Surrogate-model predictions

| compound | functional | remark | work of separation [J/m²] |
|---|---|---|---|
| Ni (111) on a B-terminated ReB2 (0001) substrate | estimated r2SCAN+rVV10 | this method has passed no lab check, and failed one on pairs that react | 4.2 |
| CsAu (110)/Na4OI2 (001) | estimated r2SCAN+rVV10 | - | 0.2 |
| ScRh3 (111)/MgF2 (101) | estimated r2SCAN+rVV10 | this method failed a lab check: work of separation | 1 |
| Pm-3m SmRh(111) on Pnnm PtGe2(010) | estimated r2SCAN+rVV10 | - | 2.9 |
| Rh2P (110)/K (110) | estimated r2SCAN+rVV10 | - | 1.2 |
| Ca(111) on Si2N2O(110) (sinoite structure) | estimated r2SCAN+rVV10 | this method failed its lab check | 2.4 |
| P2/c Lu2WO6(101) on Pnma CaTiO3(001) | estimated r2SCAN+rVV10 | - | 1.8 |
| PbS (100)/YF3 (010) | estimated r2SCAN+rVV10 | - | 0.3 |
| Nb5Te4 (110)/RbAlF4 (001) | estimated r2SCAN+rVV10 | this method failed a lab check: work of separation | 0.1 |
| CuAu (101) on an OsO2 (110) substrate | estimated r2SCAN+rVV10 | this method has passed no lab check, and failed one on pairs that react | 1.6 |
| Ni3Sn4 (100)/BaS3 (001) | estimated r2SCAN+rVV10 | this method failed a lab check: work of separation | 1.5 |
| WC (11-20)/TbTe (100) | estimated r2SCAN+rVV10 | - | 2.1 |
| P6/mmm YB2(10-10) on Pnma Ni3B(001) | estimated r2SCAN+rVV10 | - | 5.3 |
| HfW2 (110)/CuGaS2 (110) | estimated r2SCAN+rVV10 | this method failed a lab check: work of separation | 3.1 |
| monoclinic MoO2 (100)/YCuO2 (10-10) | estimated r2SCAN+rVV10 | this method failed a lab check: work of separation | 1.2 |
| ZrTe (10-10)/Na3OCl (110) | estimated r2SCAN+rVV10 | this method failed a lab check: work of separation | 0.4 |
| WC (10-10)/TiSi2 (010) [Cmcm] | estimated r2SCAN+rVV10 | - | 4.1 |
| Pa-3 RuSe2(100) on Pm-3m SrTiO3(100) | estimated r2SCAN+rVV10 | - | 0.6 |
| Ru2B3 (10-11)/WSe2 (0001) | estimated r2SCAN+rVV10 | this method failed a lab check: work of separation | 0.9 |
| Cmcm Zr3AlN(021) on C2/c BiVO4(010) | estimated r2SCAN+rVV10 | this method failed a lab check: work of separation | 3.2 |
| Au (110)/Cu (100) | estimated r2SCAN+rVV10 | - | 2.8 |
| TiSi2 (010) [Cmcm]/Ta (100) | estimated r2SCAN+rVV10 | - | 4.6 |
| TiIr3 (110)/SrPd2 (111) | estimated r2SCAN+rVV10 | - | 2.7 |
| RuB2 (001)/ZrRh3 (111) | estimated r2SCAN+rVV10 | - | 4.4 |